Within ML-r2SCAN, CuSb2Zn4 in No. 139 is found to have an interband ε2 (0.75 eV) of 25.6.
Within ML-r2SCAN, Al6Au10CaTiZn in No. 3 is found to have an interband ε2 (0.75 eV) of 73.
Within ML-r2SCAN, HgIn9Se8Zn in No. 156 is found to have an interband ε2 (0.75 eV) of 2.30.
Within ML-r2SCAN, BaIr2NbTi in No. 119 is found to have an interband ε2 (0.75 eV) of 35.1.